## yttrium zirconium nitride (YZr4N5) (I4/m)
ML-r2SCAN, quasi-harmonic to first order results
α_V/3 at 300 K (r2SCAN): 7.1 ppm/K

## calcium vanadium telluride (Ca2V5Te8) (P3), (10-11) face
ML-r2SCAN results
surface formation energy: 0.44 J/m^2

## Al0.9375Ga0.0625As/Al0.5625Ga0.4375As0.8125P0.1875, strained to AlAs0.625P0.375 (001)
ML-HSE06 with spin–orbit coupling results
remark: this method failed a lab check
valence band offset of the first layer with respect to the second layer: -0.11 eV

## bismuth lead oxide (Bi2Pb4O11) (C2/c), neutral vacancy on the Pb sublattice, in the lead-rich limit
ML-r2SCAN results
formation energy: 5.57 eV

## (11-20)-oriented ScCdPSe surface (P3m1)
ML-r2SCAN+rVV10 results
surface formation energy: 0.79 J/m^2

## non-crystalline CaGeSe (atomic ratio Ca:Ge:Se = 39:29:32)
ML-r2SCAN with HSE06's shift results
remark: a learned potential made the glass; this method failed a lab check
estimated optical band gap E_g from the Tauc plot: 1.77 eV

## AlSb7(PO4)8 (Cm)
ML-r2SCAN results
modulus of rigidity (G): 28.9 GPa

## non-crystalline AsS (atomic ratio As:S = 14:86)
ML-r2SCAN+D3 results
remark: a learned potential made the glass
estimated E_gap (excl. tail states): 2.32 eV

## (20-1)-oriented Zn2Si2SbP3 surface (C2), from the bulk band edges
ML-HSE06 results
ionization potential: 5.33 eV

## Fm-3m LiBr(100) on Pm-3m ZrRh3(110)
ML-r2SCAN+rVV10 results
remark: this method failed a lab check
W_sep: 1.23 J/m^2

## platinum rhodium sulfide (PtRh2S4) (Fd-3m)
ML-r2SCAN results
remark: without LO-TO splitting
top zone-centre optical mode: 389 1/cm

## palladium phosphide (Pd5P) (C2/m), (111) face
ML-r2SCAN results
work function Φ: 4.73 eV

## Cd(IO3)2 (cadmium iodate) (P21/c), (010) face
ML-r2SCAN results
ionization potential: 7.40 eV

## a-CoZrP (atomic ratio Co:Zr:P = 71:22:7)
ML-r2SCAN results
remark: a learned potential made the glass
density (d): 8.02 g/cc

## non-crystalline Ga–Hf–Zr–O (29 at.% Ga, 5.3 at.% Hf, 3.8 at.% Zr and 61.8 at.% O)
ML-r2SCAN+rVV10 results
remark: a learned potential made the glass
energy of formation ΔE_f: -2.45 eV atom⁻¹

## CdZnInSbTe2 (Cm), Lu on the Zn site, under the most favorable growth conditions for the defect
ML-r2SCAN+rVV10 with HSE06 band edges results
remark: further charges may be stable
formation energy with the Fermi level at midgap: 1.45 eV

## La0.5Bi0.5InO3/LaIn0.5Lu0.5O3, strained to SrTiO3 (001)
an ML model of a dielectric-dependent hybrid with spin–orbit coupling results
remark: this method failed a lab check
conduction band offset of the second layer with respect to the first layer: 1.59 eV

## CuIn2AsSe2 (I-4m2)
ML-HSE06 with spin–orbit coupling results
CBM effective mass: 0.060 m0

## In0.625Ga0.375As/GaAs0.75Sb0.25, strained to InP (001)
ML-HSE06 with spin–orbit coupling results
remark: this method failed a lab check
conduction band offset of the second layer with respect to the first layer: 0.33 eV

## Sr2Zn6Sb3 (P-62m)
ML-r2SCAN results
K_0: 50.0 GPa

## non-crystalline AsSbSeS (atomic ratio As:Sb:Se:S = 32:17:37:14)
an ML model of a learned potential results
mass per unit volume: 4.38 g/cc

## Be24In2Te13Se13 (R3), (11-20) surface
ML-r2SCAN results
surface formation energy: 0.46 J/m^2

## erbium palladium silicide (Er2PdSi3) (Immm)
ML-r2SCAN results
K_0: 115 GPa

## (10-1)-oriented NpSiSe3 surface (P21/c)
ML-r2SCAN+rVV10 results
surface formation energy: 0.51 J/m^2

## Y2Mg5 intermetallic (Pmmn)
ML-r2SCAN results
plasma energy: 3.06 eV

## W alloyed with Os (T = 800 K)
ML-r2SCAN results
segregation free energy at grain boundaries (ΔF_seg): -1.20 eV

## Pt2Ge/AlGaN2(000-1) interface
ML-r2SCAN results
specific interface energy γ_i: 1.53 J/m^2

## scandium silver arsenide (Sc3AgAs) (Cccm)
ML-r2SCAN results
enthalpy of formation: -0.74 eV atom⁻¹

## non-crystalline Al–Zr–Hf–O (17.4 at.% Al, 12.3 at.% Zr, 6.5 at.% Hf and 63.8 at.% O)
ML-r2SCAN+rVV10 results
remark: a learned potential made the glass
E: 148 GPa

## potassium barium bismuth oxide (KBa2BiO5) (Immm)
ML-r2SCAN results
enthalpy of formation: -2.07 eV atom⁻¹

## Co(10-10) [P63/mmc]/ZnSiO3(110) [C2/c]
ML-r2SCAN+rVV10 results
remark: this method failed a lab check
W_sep: 1.46 J/m^2

## CsMgI3 (cesium magnesium iodide) (P4/mbm), (211) face, from the bulk band edges
ML-HSE06 results
ionization potential: 6.42 eV